Estimates, from a fitted model

For each compound: ML-estimated fundamental band gap [electron volts]; ML-estimated volume per atom [Å³]; ML-estimated melting temperature T_m [kelvins]; ML-estimated total thermal conductivity [W/(m K)]
Pb0.58Ge0.42Se, 0.69, 27, 952, 0.59
Pb0.87Ge0.13Se, 0.24, 28, 1187, 1.0
EuV2BiS8, 0.79, 22, 1186, 1.2
Cs2NbCuSe3.96O0.04, 2.14, 33, 1132, 0.73
SmNb2AlO8, 4.38, 12.1, 1789, 1.7
Pb2BiO2I3, 1.92, 29, 877, 0.55
NaCl0.75I0.25O4, 4.97, 13.8, 525, 1.5
CsNiCl2.95Br0.05, 3.47, 26, 1017, 0.9
Sc(AlSe2)3, 2.19, 24, 1426, 1.3
CsBaCO3F, 6.13, 18.8, 1262, 1.0
CuIn0.94Ga0.06Se2, 1.04, 24, 1205, 4.1
PrBeAsO, 1.88, 16.6, 2032, 5.5
H6MnI6O20, 2.45, 12.8, 599, 1.2
Pnma Li2NbP2S8, 2.10, 22, 917, 1.4
EuAsNiS3, 1.25, 21, 1164, 1.3
Ge0.93In0.07Te, 0.70, 28, 820, 1.4
ZrS2.95Te0.05, 1.94, 21, 1500, 4.0
BeAl1.8Sc0.2O4, 7.72, 8.6, 2029, 13
F-43m Zn0.714Cr0.1833In0.0117S, 2.27, 18.8, 1595, 2.7
Rb2ZnSe2, 3.39, 32, 1094, 1.0
GeTe0.06Se0.94, 1.02, 24, 839, 1.1
YbAs3.92Sb0.08, 0.35, 22, 1108, 2.1
P4/mmm TmGa2ClO4, 4.63, 13.8, 1739, 3.9
Li2SrGeO4, 5.73, 11.8, 1730, 3.5